README: all listed values are machine-learned estimates of what the stated method would give and should not be cited as calculations or measurements. Some random noise has been added.

The predicted interfacial dopant segregation energy for As on a host lattice site at the interface between Mo and Si(110) (remark: an idealized interface), using ML-predicted DFT-r2SCAN, is -1.00 eV.
The ML-predicted DFT-r2SCAN result for the solute segregation energy (energy with the dopant at its preferred interface site less that with it in the semiconductor) of the Hf3Ge2/Ge(110) interface with an extra Ni atom between lattice sites (remark: an idealized interface) is -2.0 eV.
Entry for interstitial O located at the SiGe(110)/Nb (bcc) boundary (remark: an idealized interface): ML-predicted DFT-r2SCAN interface segregation energy (referenced to the dopant inside the semiconductor, negative if the best interface site attracts it) = about -1.6 eV.
For a system consisting of the Sb/Ge(100) interface with an interstitial Pd atom (remark: an idealized interface), the ML-predicted DFT-r2SCAN interface segregation energy (lowest-energy interface site minus semiconductor bulk site) is about -0.5 eV.
Evaluating the segregation energy (final minus initial energy as the dopant leaves the semiconductor interior for the best interface site) for Ta at an interstitial site at the Lu3Si5/Ge(100) interface (remark: an idealized interface) with ML-predicted DFT-r2SCAN gives -3.9 eV.
For reference, the ML-predicted DFT-r2SCAN dopant segregation energy for a single F interstitial at an interface site in the Nb3Sn/Si(100) stack (remark: an idealized interface) is -1.7 eV.
As for Te on a host lattice site at the Zr (hcp)/Ge(111) interface (remark: an idealized interface), the dopant segregation energy with ML-predicted DFT-r2SCAN comes out at -2.35 eV.
According to ML-predicted DFT-r2SCAN, the segregation energy for the Gd/SiGe(100) heterointerface hosting an extra Mo atom between lattice sites (remark: an idealized interface) equals -4.8 eV.
The short answer is that the ML-predicted DFT-r2SCAN segregation energy (negative when the best interface site is more stable than a site inside the semiconductor) for one O atom in an interstitial position at the interface of Si(100) with an overlayer of Nb2Se (relaxed from COD 2106860) (remark: an idealized interface) is about -1.3 eV.
